Machine-learning estimates, not calculations

m-hafnium(IV) oxide, nearest-neighbor Na(Hf)–Sr(Hf) pair by estimated DFT-HSE06 (remark: shallow levels aren't counted) → (0/-1) level's depth below the conduction band minimum 4.81 eV